Machine-learning estimates, not calculations

Calculations on a complex of one Cu atom in an interstitial position and the P_Si substitutional defect at nearest-neighbour separation in diamond cubic Si (space group Fd-3m) with ML-predicted HSE06 (remark: shallow levels aren't counted) yield a transition level above valence band (+1/0) of 0.74 eV.

Calculations on a nearest-neighbor pair of Cu at a Ge site and Cu in place of one Ge atom in quartz-type GeO2 with estimated HSE06 (remark: shallow levels aren't counted) yield a -2/-3 level, VBM-referenced of 4.29 eV.

With ML-predicted HSE06, we obtain for Ba on Ga's site next to Ti on In's site in crystalline InGaZnO4, with Ga and Zn ordered in rows (remark: shallow levels aren't counted) a thermodynamic charge transition level (+1/0) from the valence band of 0.92 eV.

With surrogate HSE06, we obtain for a nearest-neighbor pair of interstitial Fe and substitutional P on the Si sublattice in α-quartz SiO2 (remark: shallow levels aren't counted) a location of ε(+2/+1) above the valence band edge of 2.73 eV.

Calculations on the Mg-on-Ga substitution and Mg substituting for Ga side by side in zinc-blende GaAs with ML-HSE06 (remark: shallow levels aren't counted) yield a ε(-1/-2) above the valence band maximum of 0.27 eV.

With estimated HSE06, we obtain for Ag on Al's site next to Fe on Al's site in α-Al2O3 (space group R-3c) (remark: shallow levels aren't counted) a (+1/0) level measured from the valence band maximum of 0.99 eV.

With surrogate HSE06, we obtain for a Cr_i interstitial beside Re replacing a C atom in diamond (remark: shallow levels aren't counted) a ε(+3/+2) − E_V of 1.18 eV.

With estimated HSE06, we obtain for substitutional Si on the Sr sublattice beside an As_Ti substitution in tetragonal SrTiO3 (space group I4/mcm) (remark: shallow levels aren't counted) a transition level above valence band (+3/+1) of 2.84 eV.

With estimated HSE06, we obtain for a complex of the B vacancy and a F_i interstitial in bulk hexagonal BN (remark: shallow levels aren't counted) a 0/-1 level relative to the VBM of 2.36 eV.

Calculations on La on the Zr site beside Ba at a Zr site in monoclinic ZrO2 (space group P21/c) with surrogate HSE06 (remark: shallow levels aren't counted) yield a +1/0 level relative to the VBM of 0.5 eV.

With surrogate HSE06, we obtain for interstitial Na next to a vacancy left by a missing O atom in Hf0.5Zr0.5O2 in hafnia's polar orthorhombic form, with Hf and Zr in alternate (001) planes (remark: shallow levels aren't counted) an energy of the 0/-1 transition above the valence band top of 4.83 eV.

With estimated HSE06, we obtain for a vacancy of Te next to interstitial Mn in zinc-blende ZnTe (remark: shallow levels aren't counted) a E(+3/+2) − E_VBM of 0.39 eV.

Calculations on a nearest-neighbor pair of S substituting for O and Mn substituting for Hf in monoclinic HfO2 with ML-estimated HSE06 (remark: shallow levels aren't counted) yield a position of the -1/-2 level above the VBM of 3.14 eV.

With ML-HSE06, we obtain for Ta at a site normally held by Ga with a single P atom replacing N as its nearest neighbour in hexagonal GaN (remark: shallow levels aren't counted) a +2/+1 thermodynamic level (from VBM) of 2.39 eV.

Calculations on the F_S-O_S complex in zinc-blende ZnS with ML-HSE06 (remark: shallow levels aren't counted) yield a transition level above valence band (+1/-1) of 2.69 eV.

With estimated HSE06, we obtain for the Si_Te-H_i pair in cubic CdTe (remark: shallow levels aren't counted) a +1/-1 level, VBM-referenced of 0.46 eV.